ML estimates for materials that may not exist (not simulated directly):

ML-r²SCANh gives Cu2B2O3S (No. 5) (remark: without LO-TO splitting) a highest optical phonon frequency at Γ of 1038 1/cm.

ML-r²SCAN on a learned potential's paths predicts that migration of the germanium vacancy in Zr5Ge2 (No. 15) (path: the easiest) has a barrier height for migration of 1.68 eV.

ML-r2SCAN predicts that Ca2PoO (No. 166) has an ion-clamped dielectric constant (r²SCAN) of 6.24.

ML-r2SCAN predicts that a PtCoO2/AlSb(110) stack has an interfacial energy of -3.88 J/m2.

ML-r²SCAN with HSE06's shift predicts that amorphous Ta59Zr36Hf5 oxide (remark: a learned potential made the glass; this method failed a lab check) has a predicted Tauc bandgap Eg of 4.75 eV.

ML-RPBE gives ScZr8TiN12(001) (No. 8) a ΔE_H (RPBE) of -0.52 eV.

ML-r2SCAN predicts that NbCu4 (No. 51) has a formation energy from the elements of 0.05 eV/atom.

ML-r2SCAN gives Yb5Fe4Al17Ge6 (P1) a B0 of 86 GPa.

ML-r2SCAN gives Ba6Al3CuGe2Pd9 (P4mm) a bulk resistivity at room temperature of 50 μΩ-cm.

ML-r2SCAN gives Sc12Hf4N15 (Im-3m) a B0 of 225 GPa.

ML-r2SCAN predicts that Y16AlSi11 (No. 81) has a predicted energy band gap of 0.00 eV.

ML-r²SCAN0 gives Ra3GeO5 (No. 140) (remark: without LO-TO splitting) a highest optical phonon frequency at Γ of 773 1/cm.

ML-r2SCAN gives the amorphous HfO2–Mn3Zr interface (remark: a learned potential made the glass) a W_sep (unrelaxed) of 3.32 J/m2.

ML-r2SCAN gives RhBi on InGaAs2(110) an interfacial energy of 0.41 J/m2.

ML-r2SCAN predicts that RaYAlSe4 (No. 63) has a hole effective mass mp* of 0.75 m0.

ML-r2SCAN predicts that YTaMoO7 (No. 62) (temperature: 300 K) has a lattice thermal conductivity κ_pure of isotopically pure material of 1.99 W/m-K.

ML-r²SCAN+U gives Cs3Co2AlO6 (No. 12) a high-frequency relative permittivity of 3.88.

ML-r2SCAN predicts that Ti3Nb3B4 (No. 38) has a shear elastic modulus of 153 GPa.

ML-r2SCAN gives the (0001) surface of Mg7B8O3 (R-3m) a vacuum work function of 4.13 eV.

ML-r²SCAN+rVV10 with HSE06 band edges predicts that Ag2F(01-11) [P-3m1] on an As2Se3(010) [P21/c] substrate (remark: this method failed a lab check) has a barrier height ΦBn of 0.77 eV.

ML-r2SCAN predicts that Zr at infinite dilution in beta-tungsten has an enthalpy of solution from the pure element of 0.54 eV.

ML-r2SCAN gives BaSrAuZn (No. 216) a bulk resistivity at room temperature of 41.9 μΩ-cm.

ML-r²SCAN+rVV10 gives Sr2ZrTe4 (Pbam) a shear elastic modulus of 18.5 GPa.

ML-r²SCAN with HSE06 band edges predicts that Ir vacancy in IrSi3As2 (P1) (remark: further charges may be stable) has a (+1/0) charge transition level above the VBM of 0.37 eV.

ML-HSE06+SOC predicts that an Al0.5625Ga0.4375As0.1875Sb0.8125/InAsP (P content 62.5%) heterostructure, (001) orientation, at the in-plane lattice constant of In0.75Al0.25As (remark: this method failed a lab check) has a conduction band offset ΔEc (positive if lower in Al0.5625Ga0.4375As0.1875Sb0.8125) of -0.97 eV.

ML-r2SCAN predicts that a-Lu0.64Hf0.19B0.17O1.59 (remark: a learned potential made the glass) has a static k value of 14.4.

ML-r²SCAN+rVV10 with HSE06 band edges gives R-3m Cs2O(0001) on I4/mmm K2HgO2(001) a valence band offset ΔEv (positive if lower in K2HgO2) of 1.87 eV.

ML-r2SCAN gives Fe4Te(101) (No. 87) a surface energy σ of 0.98 J/m2.

ML-r2SCAN predicts that the interchange of one Al atom and one Mg atom in Mg3F2Al18 (No. 227) (charge: 0) has a formation energy of a pair of neighbouring anti-site defects of 0.57 eV.

ML-r2SCAN predicts that Zn3MnS4(010) (No. 31) has a surface energy σ of 0.49 J/m2.

ML-r²SCAN with hybrid band edges gives GaN with an amorphous Zr0.9Sn0.1O2 overlayer (remark: a learned potential made the glass; this method failed a lab check) a CBO (Zr0.9Sn0.1O2 minus GaN) of 0.97 eV.

ML-r²SCAN+rVV10 predicts that the Mo2C(110)–Mg(0001) interface (remark: this method failed a lab check) has a work of separation W_sep of 2.74 J/m2.